Calculated results with some random noise added

approximate HSE06 run on Hf0.5Zr0.5O2 in hafnia's polar orthorhombic form, with Hf and Zr in alternate (001) planes, Al_Zr substitution next to a Sc atom occupying a Hf site (remark: the host may rearrange around Al_Zr–Sc_Hf(0); Al_Zr–Sc_Hf can rearrange into a lower defect) finished: charge-neutral pair binding energy = 1.07 eV